Machine-learning estimates, not calculations

{"formula": "monoclinic HfO2", "sg": "P21/c", "case": "nearest-neighbour configuration of an extra C atom between lattice sites and one H atom in an interstitial position", "xc": "ML-estimated HSE06", "E_B (neutral) [eV]": 3.05}
{"formula": "h-BN", "sg": "P63/mmc", "case": "nearest-neighbour configuration of Fe occupying one B site and C substituting for N", "xc": "ML-HSE06", "remark": "shallow levels aren't counted", "(+1/0) level measured from the valence band maximum [eV]": 0.48}
{"formula": "anatase TiO2", "sg": "I41/amd", "case": "Br_O-Li_i complex", "xc": "ML-predicted HSE06", "remark": "shallow levels aren't counted", "+4/+2 level, VBM-referenced [eV]": 0.95}
{"formula": "wurtzite GaN", "sg": "P63mc", "case": "complex of a P atom occupying a N site and a Ta_Ga substitution", "xc": "ML-estimated HSE06", "remark": "shallow levels aren't counted", "+2/+1 thermodynamic level (from VBM) [eV]": 2.39}
{"formula": "SiC", "sg": "F-43m", "case": "migration of interstitial In, 3C, charge +1", "xc": "ML-predicted r2SCAN", "kinetic barrier to long-range diffusion [eV]": 2.31}
{"formula": "α-Al2O3", "case": "Y occupying one Al site and one Cr atom in an interstitial position on neighbouring sites", "xc": "estimated HSE06", "binding energy of the -1 complex [eV]": 0.69}
{"formula": "GaAs", "case": "diffusing W interstitials in charge state 0, zinc-blende", "xc": "ML-HSE06", "migration barrier [eV]": 1.3}
{"formula": "In2O3", "case": "Ta(i) in charge state +2, bixbyite", "xc": "estimated HSE06", "hopping barrier for long-range diffusion [eV]": 1.74}
{"formula": "silicon", "case": "extra Si atom between lattice sites immediately neighbouring the Si_i defect", "xc": "ML-estimated HSE06", "binding energy for all-neutral constituents [eV]": 3.64}
{"formula": "hafnon, HfSiO4", "case": "Ni_Si-Y_Hf pair", "xc": "ML-estimated HSE06", "remark": "shallow levels aren't counted", "ε(-3/-4) − E_V [eV]": 6.99}
{"formula": "A-La2O3", "case": "complex of magnesium at a lanthanum site and zirconium at a lanthanum site", "xc": "ML-predicted HSE06", "binding energy of the complex formed via Mg_La(-1) + Zr_La(-1) → Mg_La–Zr_La(-2) [eV]": 0.19}
{"formula": "ZnTe", "case": "diffusing Ga interstitials with charge +3, zinc-blende", "xc": "estimated HSE06", "migration energy [eV]": 1.05}
{"formula": "Y3Al5O12", "sg": "Ia-3d", "case": "interstitial hafnium diffusion, garnet, charge +2", "xc": "surrogate r2SCAN", "hopping barrier for long-range diffusion [eV]": 1.48}
{"formula": "m-ZrO2", "case": "K_Zr-Cl_i pair", "xc": "estimated HSE06", "energy released by the reaction K_Zr(-3) + Cl_i(-1) → K_Zr–Cl_i(-4) [eV]": 0.27}
{"formula": "α-quartz GeO2", "sg": "P3121", "case": "Mg replacing a Ge atom paired with a F atom at an interstitial site", "xc": "surrogate HSE06", "remark": "shallow levels aren't counted", "distance of the +1/0 level below the conduction band [eV]": 4.28}
{"formula": "fluorite CeO2", "case": "one K atom in place of a host Ce atom next to the Al_Ce substitutional defect", "xc": "ML-HSE06", "remark": "shallow levels aren't counted", "transition level above valence band (-2/-4) [eV]": 1.67}
{"formula": "wurtzite AlN", "case": "substitutional Ga on the Al sublattice paired with Sn at an Al site", "xc": "surrogate HSE06", "neutral binding energy [eV]": 0.01}
{"formula": "crystalline InGaZnO4, with Ga and Zn ordered in rows", "case": "nearest-neighbor pair of a V_Zn vacancy and beryllium at an indium site", "xc": "ML-predicted HSE06", "charge-conserving binding energy for Be_In(0) + v_Zn(+1) → Be_In–v_Zn(+1) [eV]": 0.82}
{"formula": "ZnSe", "case": "Nb_Zn with a neighbouring V_Zn carrying total charge +1, zinc-blende", "xc": "ML-estimated r2SCAN", "kinetic barrier to long-range diffusion [eV]": 1.72}
{"formula": "α-quartz SiO2", "case": "Na_i-O_i pair", "xc": "ML-predicted HSE06", "pair binding energy at total charge 0 [eV]": 1.59}
{"formula": "rhombohedral LaAlO3", "sg": "R-3c", "case": "Sb occupying one La site with interstitial H as its nearest neighbour", "xc": "ML-predicted HSE06", "remark": "shallow levels aren't counted", "transition level above valence band (-1/-3) [eV]": 4.81}
{"formula": "bixbyite Sc2O3", "case": "nearest-neighbor pair of a P_Sc substitution and substitutional chlorine on the oxygen sublattice", "xc": "surrogate HSE06", "binding energy associated with Cl_O(-1) + P_Sc(-2) → Cl_O–P_Sc(-3) [eV]": 2.69}
{"formula": "β-Si3N4", "case": "Al_Si-O_i complex", "xc": "ML-predicted HSE06", "binding energy evaluated at the conduction band's bottom [eV]": -0.82}
{"formula": "β-Ga2O3", "case": "Be interstitial beside Ca substituting for Ga", "xc": "ML-estimated HSE06", "complex binding energy for total charge +2 [eV]": 0.54}